| formula | symmetry | method | remark | result |
|---|---|---|---|---|
| orthorhombic In₂BaTe₂Se₂(010) surface | Cccm | ML-r²SCAN+rVV10 | - | surface energy σ 0.4 J/m^2 |
| a-Nb₀.₆Ti₀.₄O₂.₃ in contact with 4H-SiC | - | ML-r²SCAN with hybrid band edges | a learned potential made the glass; this method failed a lab check | conduction band lineup (Nb₀.₆Ti₀.₄O₂.₃ measured from 4H-SiC) -0.2 eV |